| Formula | Symmetry | System | Method | Remark | Result |
|---|---|---|---|---|---|
| InAlN₂ | I-42d | v_N⁰ defect, N-rich growth conditions | ML-DFT-r2SCAN | - | formation energy 2.96 eV |
| NaAgIn₂Te₄ | I-42m | - | ML-DFT-r2SCAN | - | bulk modulus 33.2 GPa |
| tungsten-zirconium-boron glass (49 at.% W, 37 at.% Zr and 14 at.% B) | - | - | ML-DFT-r2SCAN | a learned potential made the glass | density 12.03 g/cm³ |
| TiYTe₄ | C2/m | - | ML-r²SCAN+rVV10 | - | bulk modulus 29.1 GPa |
| amorphous Sb19As8Se73 | - | - | ML-r²SCAN+rVV10 | a learned potential made the glass | Young's modulus 16.7 GPa |
| Ti4RuAg | P4/mmm | - | ML-DFT-r2SCAN | without LO-TO splitting | highest zone-center phonon frequency 335 cm-1 |
| Ca₂CePuSi₃Au₆S₁₅ | P-1 | - | ML-r²SCAN+rVV10 | - | formation energy -1.03 eV/atom |
| amorphous antimony-phosphorus-sulfur (5 at.% Sb, 47 at.% P and 48 at.% S) | - | - | ML-r²SCAN with HSE06's shift | a learned potential made the glass; this method failed a lab check | estimated Tauc gap 2.03 eV |
| 4H-SiC(0001)/RhPb interface | - | - | ML-r²SCAN with HSE06 band edges | this method failed a lab check | electron barrier 1.31 eV |
| cubic NaF(100) on top of cubic MgSe₂(110) | - | - | ML-r²SCAN+rVV10 with HSE06 band edges | - | valence offset (film less substrate) -4.40 eV |
| PbO | P-62m | - | ML-DFT-r2SCAN | - | mean linear thermal expansion at 300 K 18.3 ppm/K |
| LiSr3TaO6 | R-3c | - | ML-rev-vdW-DF2 | - | estimated band gap 3.92 eV |
| cubic CuCl(110)/InAlO₃(001) [Pnma] junction | - | - | ML-r²SCAN+rVV10 | this method failed a lab check | work of separation 0.87 J/m² |
| Sr3Ga12Ge5Te4Se22 | Pmn21 | - | ML-r²SCAN+rVV10 | - | estimated band gap 1.54 eV |
| RbSn₃Bi | I4mm | (211) facet | ML-r²SCAN+rVV10 | - | surface energy 0.41 J/m2 |
| amorphous Mg₁₇.₄Al₁₃.₇Si₁₀.₄O₅₈.₆ | - | - | an ML model of a learned potential | - | density 2.74 g/cm³ |
| Ba3NaTa6IO21 | P1 | - | ML-r²SCANh | - | electronic permittivity 4.15 |
| amorphous Si₂₈.₅B₄.₅Al₁.₄O₆₅.₇ | - | - | ML-DFT-r2SCAN | a learned potential made the glass | static dielectric constant 3.76 |
| Na3GaO4 | Cmmm | - | ML-DFT-r2SCAN | - | shear modulus 42.7 GPa |
| Sr₂PdSn | Amm2 | - | ML-DFT-r2SCAN | - | estimated band gap 0.00 eV |
| amorphous Fe50Hf20Ti16La14 oxide | - | - | ML-r²SCAN with HSE06's shift | a learned potential made the glass; this method failed a lab check | estimated Tauc gap 4.15 eV |
| Si channel with a Ta₀.₉Gd₀.₁O₂.₄ dielectric | - | - | ML-r²SCAN with hybrid band edges | a learned potential made the glass; this method failed a lab check | electron barrier 0.68 eV |
| Re4Tc6Ni5O40 | P-42m | - | ML-r²SCAN+rVV10 | - | mean electron effective mass 10.5 m_e |
| Lu3ScP4S16 | Cmcm | (011) surface | ML-r²SCAN+rVV10 | - | ionization energy 6.39 eV |